Predictions of a model fitted to DFT for possibly hypothetical materials (not simulated directly):

(010) CdHf2O5 surface (Cc), from the bulk band edges by ML-DFT (r2SCAN) → VBM depth below vacuum 7.0 eV
K(110) on an IrO2(110) substrate by ML-r2SCAN+rVV10 (remark: this method failed a lab check) → ideal work of separation (W_sep) 2.1 J m-2
Sc2SeS2 (Immm), substitutional erbium impurity at the scandium site, in the growth environment that most promotes this defect by ML-r2SCAN with HSE06 band edges (remark: further charges may be stable) → defect formation energy with EF halfway between the VBM and CBM 0.2 eV
crystalline RuTa on amorphous Al2O3 by ML-DFT (r2SCAN) (remark: a learned potential made the glass; this method failed a lab check) → Φm,eff 4.2 eV
Y3Pt gate on a-HfO2 by ML-DFT (r2SCAN) (remark: a learned potential made the glass) → work of adhesion Wad for rigid separation 3.6 J m-2
Zr2Pd3Au2 (C2/m) by ML-DFT (r2SCAN) → predicted band gap 0.0 eV
amorphous SiLaTiOx (Si:La:Ti = 67:30:3) by ML-DFT (r2SCAN) (remark: a learned potential made the glass) → ΔE_form -3.2 eV atom⁻¹
Nd2MoO6 (I41/acd), (100) surface by ML-r2SCAN+U (remark: 4f levels left out) → VBM depth below vacuum 6.2 eV
Ti2Ga on top of InGaP2(001) by ML-DFT (r2SCAN) → interfacial energy γ -0.2 J m-2
ScAsS4 (P21/c) by ML-hybrid DFT (HSE06) → predicted band gap 2.4 eV
bilayer TiZrSe4 by ML-r2SCAN+rVV10 (remark: this method failed a lab check) → interfacial work of separation 0.31 J m-2
ScZrCu6 (Pmm2) by ML-DFT (r2SCAN) → unscreened plasma frequency 4.1 eV